Estimates for ideal, clean interfaces

{"compound": "Pm-3m MgAu(110) on P42/mnm TiO2(100)", "method": "surrogate r²SCAN+rVV10", "remark": "this method failed a lab check: work of separation", "work of separation per unit area [J/m2]": 0.99}
{"compound": "Pm-3n V3Si(110) on top of Fm-3m PtSn2(110)", "method": "surrogate r²SCAN+rVV10", "work of separation per unit area [J/m2]": 3.06}
{"compound": "Cmcm HfSi2(021) on top of R-3c GaF3(01-12)", "method": "surrogate r²SCAN+rVV10", "remark": "this method failed a lab check: work of separation", "work of separation per unit area [J/m2]": 0.64}
{"compound": "Fd-3m YRh2(111) on top of Pm-3m MgPd(111)", "method": "surrogate r²SCAN+rVV10", "work of separation per unit area [J/m2]": 2.74}
{"compound": "P6_3/mmc PtSn(10-11) on top of Fm-3m SrSe(100)", "method": "surrogate r²SCAN+rVV10", "remark": "this method failed a lab check: work of separation", "work of separation per unit area [J/m2]": 1.11}
{"compound": "P-62m TaN(10-10) on top of Pm-3m K3OI(110)", "method": "surrogate r²SCAN+rVV10", "remark": "this method failed a lab check: work of separation", "work of separation per unit area [J/m2]": 0.64}
{"compound": "R-3c InF3(01-12) on top of Pnma LaYO3(110)", "method": "surrogate r²SCAN+rVV10", "work of separation per unit area [J/m2]": 1.81}
{"compound": "F-43m LuNiSb(110) on top of P-62m NaO(10-10)", "method": "surrogate r²SCAN+rVV10", "work of separation per unit area [J/m2]": 2.09}
{"compound": "Pm-3m YZn(111) on top of P6_3/mmc Re(0001)", "method": "surrogate r²SCAN+rVV10", "work of separation per unit area [J/m2]": 3.32}
{"compound": "film of Ru(0001) on SrMoO4(001) (scheelite type)", "method": "surrogate r²SCAN+rVV10", "remark": "this method failed a lab check: a work of adhesion's change between two substrates", "interface separation energy [J/m2]": 0.99}
{"compound": "P6_3/mmc C(0001) on top of P2_13 CoSi(111)", "method": "surrogate r²SCAN+rVV10", "work of separation per unit area [J/m2]": 0.65}
{"compound": "Fe(110) on CaZrO3(001) (orthorhombic perovskite structure)", "method": "surrogate r²SCAN+rVV10", "remark": "this method failed a lab check: a work of adhesion's change between two substrates", "interface separation energy [J/m2]": 1.66}
{"compound": "Fm-3m Ag(110) on top of R-3m CuCrO2(1-102)", "method": "surrogate r²SCAN+rVV10", "remark": "this method failed a lab check: work of separation", "work of separation per unit area [J/m2]": 1.17}
{"compound": "P3_121 IrGe4(10-10) on top of I4_1/amd Mo2N(100)", "method": "surrogate r²SCAN+rVV10", "work of separation per unit area [J/m2]": 2.63}
{"compound": "P-3m1 Li2CeP2(0001) on top of Fm-3m NaBr(100)", "method": "surrogate r²SCAN+rVV10", "work of separation per unit area [J/m2]": 0.28}
{"compound": "I4/mmm TiH2(101) on Fm-3m Pt(100)", "method": "surrogate r²SCAN+rVV10", "work of separation per unit area [J/m2]": 4.35}
{"compound": "F-43m CuI(110) on top of I4_1/amd BaCu2O2(001)", "method": "surrogate r²SCAN+rVV10", "work of separation per unit area [J/m2]": 0.59}
{"compound": "R-3m GaGeTe(0001) on top of I4/mmm La2O2Te(101)", "method": "surrogate r²SCAN+rVV10", "work of separation per unit area [J/m2]": 0.34}
{"compound": "P6_3/mmc AuSn(10-11) on top of P6_3/mmc Re(10-10)", "method": "surrogate r²SCAN+rVV10", "work of separation per unit area [J/m2]": 2.82}
{"compound": "I4/mmm In(001) on top of P6/mmm ScB2(10-11)", "method": "surrogate r²SCAN+rVV10", "work of separation per unit area [J/m2]": 1.71}
{"compound": "P-4m2 InGaAs2(100) [zincblende (110)] on top of Pm-3m BaSnO3(100)", "method": "surrogate r²SCAN+rVV10", "work of separation per unit area [J/m2]": 1.16}
{"compound": "Fddd TiSi2(010) on top of Pm-3m TmAu(110)", "method": "surrogate r²SCAN+rVV10", "work of separation per unit area [J/m2]": 2.52}
{"compound": "P4/mmm CoPt(001) on top of I4/mmm ZrH2(101)", "method": "surrogate r²SCAN+rVV10", "work of separation per unit area [J/m2]": 3.55}
{"compound": "I41/amd Mo2N(001) on P6/mmm YSi2(10-11)", "method": "surrogate r²SCAN+rVV10", "work of separation per unit area [J/m2]": 2.15}